Estimated by a model fitted to DFT

Formula  Theory  Work of separation [J/m^2]
orthorhombic CoGe2(110) on a tetragonal Sr2Nb5O9(001) substrate  estimated r2SCAN+rVV10  1.75